Learned estimates of DFT results for real and hypothetical materials

| crystal | symmetry | case | theory | result |
|---|---|---|---|---|
| MgSO4 | P2/c | - | ML-r²SCAN | mean linear thermal expansion at 300 K 12.8 ppm/K |
| InGaSb2 | P-4m2 | Ga migration by the interstitial mechanism, charge: 3, path: the easiest | ML-HSE06 on a learned potential's paths | migration barrier 0.79 eV |